Surrogate-model predictions

ferroelectric orthorhombic HfO2, first-neighbour pair formed by the Sn_Hf substitutional defect and Sc substituting for Hf
functional: ML-estimated HSE06
binding energy associated with Sc_Hf(0) + Sn_Hf(0) → Sc_Hf–Sn_Hf(0): 0.08 eV